Q: What does ML-r2SCAN on a learned potential's paths give for strontium vacancy diffusion in SrC3 (space group C2/m) (path: the easiest)?
A: The migration barrier is 0.97 eV.

Task: estimate the ML-HSE06 on a learned potential's paths result for strontium vacancy diffusion in Sr5Ta4O15 (space group P-3m1) (ion charge: 2, path: the easiest).
Answer: migration barrier 0.70 eV